The following values are all machine-learning estimates of the named functional's results, rather than calculations or measurements. Some random noise has been added.

The Eb for neutral pair from neutral constituents (isolated defects minus complex) for a pair made of an interstitial vanadium atom and substitutional Be on the Si site in zincblende SiGe (an ordered alloy), according to estimated HSE06, is 2.5 eV.
The short answer is that the estimated HSE06 pair binding energy (positive = bound) for neutral pair from neutral constituents for a molybdenum–strontium defect pair (MoSi–SrSi) in diamond cubic Si (Fd-3m) is 2.40 eV.
Entry for W(110) deposited over F at a dose of 9.7e14 cm^-2 on AlF3(01-12) (remark: not checked against measurements): estimated r²SCAN relaxed work of separation (cost per unit area of detaching the film, with the impurity on the more favourable face) = about 0.8 J/m^2.
Here the relaxed work of separation (impurity left on the energetically preferred surface) for the Os(0001)/corundum-structured Al2O3(0001) boundary decorated with N at a dose of 6.4e14 cm^-2 (remark: this method failed a lab check: a work of adhesion's change between two substrates) is given by estimated r²SCAN+rVV10 as 1.2 J/m^2.
Q: What is the estimated r²SCAN relaxed separation work (lower of the values for leaving the impurity on the film or on the substrate) for the TiAl(101)/Ti-terminated Ti2SnC(0001) interface with 5.8 S atoms per square nanometre (remark: not checked against measurements)? A: 1.6 J/m^2.
Going by estimated r²SCAN, the best-site segregation energy for one C atom in an interstitial position placed at the Pt2Ga3 (relaxed from COD 7221119)-on-Si(111) interface (remark: an idealized interface) should be about -1.12 eV.
Estimated HSE06 | the Mg_Si–S_C center in 3C-SiC (No. 216) | binding energy of the complex (neutral pair from neutral constituents, energy cost of separating the pair) | 4.1 eV
Within the estimated HSE06 approximation, the Eb for neutral defects (positive = bound) for a complex of a Be substitutional and Cu in an interstitial position in α-Ge takes the value 1.10 eV.
Using estimated HSE06, we find that the binding energy of the added interstitial for one Cl atom in an interstitial position added to a single B2V defect in diamond-cubic Ge (Fd3̄m) (remark: all defects neutral) is 3.62 eV.
As for Te on the Si sublattice at the interface between Zr5Si3 and Si(111) (remark: an idealized interface), the dopant segregation energy (positive if the dopant prefers the semiconductor interior to every interface site) with estimated r²SCAN comes out at -1.8 eV.
Note that the estimated r²SCAN interfacial work of separation for Ca(111)/Al-terminated V2AlC(0001) with O at a coverage of 0.57 ML between film and substrate (remark: not checked against measurements) is 1.4 J/m^2.
The estimated HSE06 data give the Eb for neutral pair from neutral constituents (> 0 is attractive) for substitutional Ge paired with the Mn interstitial in diamond cubic silicon (No. 227) as 0.4 eV.
The estimated HSE06 binding energy (positive if they attract) (between neutral defects) for Ta on Si's site next to interstitial Cr in diamond cubic Si (Fd-3m) is about 1.6 eV.
Our estimated HSE06 estimate of the association energy (positive = bound) for neutral defects for Li on Ge's site next to interstitial Ni in diamond-cubic Ge (Fd-3m) is 2.5 eV.
We report the estimated HSE06 binding energy (neutral defects, positive = bound) for the complex formed by Sn incorporated on the Ge sublattice and the C interstitial in zincblende Si0.5Ge0.5 (alloy with ordered site occupancy) as about 0.55 eV.
Question: For the interface between TiN(001) and VB(111) containing 0.29 ML of Cr (remark: this method has passed no lab check, and failed one on pairs that react), what is the interfacial work of separation in estimated r²SCAN+rVV10? Answer: 2.8 J/m^2.
System: a single Cl interstitial at the plane of contact between Ti and Si(110) (remark: an idealized interface); functional: estimated r²SCAN; interfacial segregation energy (energy at the preferred interface site, taking the semiconductor interior as zero): -4.22 eV.
